Estimated by a model fitted to DFT

Calculations on the Te–As complex (Te_N–As_N) in 2H-AlN with ML-HSE06 (remark: shallow levels aren't counted) yield a transition level ε(2+/+) measured down from the CBM of 4.37 eV.

Calculations on the Zr–Sb complex (Zr_Al–Sb_Al) in alpha-Al₂O₃ with ML-HSE06 (remark: shallow levels aren't counted) yield a transition level ε(3+/+) measured down from the CBM of 4.29 eV.

With ML-predicted HSE06, we obtain for Ge on Si's site next to Sr on C's site in 3C-SiC in F-43m (remark: shallow levels aren't counted) a transition level ε(2+/+) measured down from the CBM of 1.36 eV.

With surrogate HSE06, we obtain for the S–Nb complex (S_As–Nb_Ga) in zinc-blende GaAs (remark: shallow levels aren't counted) a transition level ε(2+/+) measured down from the CBM of 1.21 eV.

With ML-HSE06, we obtain for F on O's site next to Li on Zr's site in ZrSiO4 in I41/amd (remark: shallow levels aren't counted) a transition level ε(2+/+) measured down from the CBM of 6.39 eV.

Calculations on the Mn–Nb complex (Mnᵢ–Nb_B) in cubic BAs in #216 with ML-estimated HSE06 (remark: shallow levels aren't counted) yield a transition level ε(2+/+) measured down from the CBM of 1.43 eV.

With ML-estimated HSE06, we obtain for As on O's site next to interstitial C in rutile GeO2 in P42/mnm (remark: shallow levels aren't counted) a transition level ε(3+/+) measured down from the CBM of 1.84 eV.

With estimated HSE06, we obtain for the Sr–Sc complex (Sr_Zn–Sc_In) in indium gallium zinc oxide InGaZnO₄ in #10 (an ordered alloy) (remark: shallow levels aren't counted) a transition level ε(2+/+) measured down from the CBM of 2.92 eV.

Calculations on the Ni–Si complex (Niᵢ–Si_Ga) in monoclinic Ga₂O₃ with ML-predicted HSE06 (remark: shallow levels aren't counted) yield a transition level ε(3+/2+) measured down from the CBM of 2 eV.